ML-r²SCAN+rVV10 gives KRb2Pa2AgCl12 (space group #163) a hole eff. mass of 46 mₑ.
ML-r2SCAN predicts that LaCuPb2 (space group #63) has an intrinsic resistivity at 300 K of 48 μΩ·cm.